Values estimated by a neural network for materials that may not exist.

Q: What does ML-r²SCAN give for Th5Yb3Ge (Cm, monoclinic)?
A: The shear modulus is 27.7 GPa.

Q: What does ML-r2SCAN+U give for Cr2Hf2O7 (P-1, triclinic)?
A: The shear modulus is 96 GPa.

Q: What does ML-r²SCAN give for Sc2Si2O7 (P43212)?
A: The shear modulus is 91 GPa.

Task: estimate the ML-r2SCAN+rVV10 result for La2IrS (I23, cubic).
Answer: shear modulus 29.4 GPa